formula & theory & remark & conduction band discontinuity ΔE$_{c}$ (positive if higher in the second layer) [eV] \\
\hline
In$_{0.0625}$Al$_{0.9375}$As$_{0.25}$P$_{0.75}$/ZnSe$_{1-x}$Te$_{x}$ (x = 0.5) heterojunction, (110) orientation, at the in-plane lattice constant of In$_{0.3125}$Al$_{0.6875}$As & ML-HSE06+SOC & this method failed a lab check & 0.36 \\
InP/In0.875Al0.125As on GaSb(001) & ML-HSE06+SOC & this method failed a lab check & -0.30 \\
In$_{x}$Al$_{1-x}$N (x = 0.1875)/Al$_{x}$Ga$_{1-x}$N (x = 0.6875) heterojunction, (0001) orientation, at the in-plane lattice constant of GaN & ML-HSE06+SOC & this method failed a lab check & 0.53 \\
Al$_{0.0625}$Ga$_{0.9375}$As$_{0.1875}$Sb$_{0.8125}$/Al$_{0.625}$Ga$_{0.375}$As$_{0.375}$P$_{0.625}$ heterojunction, (001) orientation, at the in-plane lattice constant of InP & ML-HSE06+SOC & this method failed a lab check & -0.29 \\
In0.125Ga0.875As0.875P0.125/Al0.625Ga0.375As0.625P0.375 on GaP(001) & ML-HSE06+SOC & this method failed a lab check & -0.16 \\
In0.125Al0.875P/In0.8125Ga0.1875P on GaAs(001) & ML-HSE06+SOC & this method failed a lab check & 0.07 \\
In$_{x}$Ga$_{1-x}$As (x = 0.125)/Al$_{0.375}$Ga$_{0.625}$As$_{0.0625}$P$_{0.9375}$ heterojunction, (001) orientation, at the in-plane lattice constant of InP & ML-HSE06+SOC & this method failed a lab check & 0.29 \\
InAs$_{1-x}$P$_{x}$ (x = 0.25)/AlSb heterojunction, (001) orientation, at the in-plane lattice constant of ZnTe & ML-HSE06+SOC & this method failed a lab check & 1.25 \\
AlSb/InAs$_{1-x}$P$_{x}$ (x = 0.25) heterojunction, (001) orientation, at the in-plane lattice constant of GaSb & ML-HSE06+SOC & this method failed a lab check & -1.30 \\
In$_{x}$Ga$_{1-x}$As (x = 0.625)/In$_{0.4375}$Ga$_{0.5625}$As$_{0.75}$P$_{0.25}$ heterojunction, (001) orientation, at the in-plane lattice constant of In$_{0.5}$Ga$_{0.5}$As & ML-HSE06+SOC & this method failed a lab check & 0.22 \\
Al$_{x}$Ga$_{1-x}$P (x = 0.9375)/In$_{0.1875}$Al$_{0.0625}$Ga$_{0.75}$As heterojunction, (001) orientation, at the in-plane lattice constant of Al$_{0.75}$Ga$_{0.25}$P & ML-HSE06+SOC & this method failed a lab check & 0.29 \\
GaAs$_{1-x}$Sb$_{x}$ (x = 0.6875)/In$_{0.6875}$Al$_{0.25}$Ga$_{0.0625}$As$_{0.6875}$Sb$_{0.3125}$ heterojunction, (001) orientation, at the in-plane lattice constant of InAs & ML-HSE06+SOC & this method failed a lab check & -0.14 \\
In$_{x}$Ga$_{1-x}$As (x = 0.5)/Al$_{x}$Ga$_{1-x}$As (x = 0.4375) heterojunction, (001) orientation, at the in-plane lattice constant of In$_{0.375}$Ga$_{0.625}$As & ML-HSE06+SOC & this method failed a lab check & 0.66 \\
Al$_{x}$Ga$_{1-x}$As (x = 0.125)/In$_{x}$Ga$_{1-x}$P (x = 0.4375) heterojunction, (001) orientation, at the in-plane lattice constant of GaP$_{0.5}$Sb$_{0.5}$ & ML-HSE06+SOC & this method failed a lab check & 0.18 \\
In0.1875Al0.6875Ga0.125As/Ge on GaAs(001) & ML-HSE06+SOC & this method failed a lab check & -0.18 \\
Al$_{x}$Ga$_{1-x}$As (x = 0.6875)/In$_{x}$Ga$_{1-x}$As (x = 0.1875) heterojunction, (001) orientation, at the in-plane lattice constant of GaAs & ML-HSE06+SOC & this method failed a lab check & -0.46 \\
Zn$_{0.1875}$Cd$_{0.3125}$Mg$_{0.5}$S/Si$_{1-x}$Ge$_{x}$ (x = 0.125) heterojunction, (001) orientation, at the in-plane lattice constant of Si & ML-HSE06+SOC & this method failed a lab check & -0.13 \\
Al$_{x}$Ga$_{1-x}$As (x = 0.625)/Zn$_{x}$Mg$_{1-x}$Se (x = 0.9375) heterojunction, (001) orientation, at the in-plane lattice constant of In$_{0.0625}$Ga$_{0.9375}$As & ML-HSE06+SOC & this method failed a lab check & -0.33 \\
Mg$_{x}$Zn$_{1-x}$O (x = 0.25)/GaN heterojunction, (10$\bar{1}$0) orientation, at the in-plane lattice constant of GaN & ML-HSE06+SOC & this method failed a lab check & 0.03 \\
CdS/AlAs$_{1-x}$P$_{x}$ (x = 0.5) heterojunction, (001) orientation, at the in-plane lattice constant of MgS$_{0.3125}$Se$_{0.6875}$ & ML-HSE06+SOC & this method failed a lab check & 0.57 \\
In$_{x}$Ga$_{1-x}$P (x = 0.5)/In$_{x}$Ga$_{1-x}$P (x = 0.75) heterojunction, (001) orientation, at the in-plane lattice constant of In$_{0.5625}$Ga$_{0.4375}$As$_{0.3125}$P$_{0.6875}$ & ML-HSE06+SOC & this method failed a lab check & -0.19 \\
In$_{x}$Ga$_{1-x}$As (x = 0.375)/Zn$_{x}$Mg$_{1-x}$Se (x = 0.75) heterojunction, (001) orientation, at the in-plane lattice constant of GaAs & ML-HSE06+SOC & this method failed a lab check & 0.49 \\
AlAs0.25Sb0.75/GaAs0.5625Sb0.4375 on InP(001) & ML-HSE06+SOC & this method failed a lab check & -0.42 \\
AlSb/In$_{0.125}$Al$_{0.875}$As$_{0.5}$Sb$_{0.5}$ heterojunction, (001) orientation, at the in-plane lattice constant of In$_{0.75}$Al$_{0.25}$As & ML-HSE06+SOC & this method failed a lab check & -0.05 \\